| formula | space group | theory | bulk modulus K [GPa] |
|---|---|---|---|
| tetragonal YIn2 | I4_1/amd, #141 | ML-r2SCAN meta-GGA | 63 |
| tetragonal La8RhGe5 | I-4, #82 | ML-r2SCAN meta-GGA | 53 |
| orthorhombic Li3Se7 | P2_12_12_1, #19 | ML-r2SCAN meta-GGA | 20 |
| orthorhombic Ti3NbC2N2 | I222, #23 | ML-r2SCAN meta-GGA | 287 |